Estimates, from a fitted model

# ML-estimated highest Raman-active frequency [cm⁻¹]; ML-estimated tensile modulus [GPa]; ML-estimated enthalpy of formation [eV/atom]
NbIrLa4: 178 48.3 -0.32
CaIr0.11Pt0.89O3: 661 176 -1.81
Zr2PdC2: 677 238 -0.87
GdInO0.95Cl0.05: 418 80 -2.22
LiAsI6: 267 14.7 -0.38
HfNF (R-3m): 695 233 -2.84
Nb3IBr6 (Pa-3, No. 205): 311 36.2 -1.03
DyMnO4: 798 153 -2.61
Rb2Al2Sb2O7: 872 53 -2.38
CuAg(SI4)2: 327 17.2 -0.08
Rb2RhC2: 1910 38.1 0.01
NaZnS3: 446 40.9 -0.81
Pr2BaS4: 315 79 -2.42
GaSb0.23P0.77: 367 118 -0.42
Ba2MnAs2O8: 925 75 -2.37
Gd2AlBiO7: 738 215 -2.89
Ti3Se5: 290 85 -1.29
Na3SmSe3: 208 44.4 -1.60
HS2O3: 2178 16.7 -0.94
BaMgCrO5: 960 80 -2.58
CdI: 141 23.1 -0.51
La2Fe0.08Ni0.92O4.13: 706 161 -3.03
Na2ZrH6O6: 3049 57 -1.79
Rb2Ge0.75Si0.25F6: 690 26.4 -3.07
CoHP2O7: 2169 92 -2.04
Li2SiF6 (lithium hexafluorosilicate) (Fm-3m, No. 225): 753 68 -3.42
AuCO: 1768 41.6 -0.18
Sb2CSe3NF11: 1441 17.8 -1.60
Mn2Te3O10: 761 106 -1.48
Cu3Sb3Bi: 189 78 -0.05
FeWBrO4: 948 60 -1.78
Li2Ni(SeO4)2: 926 86 -1.34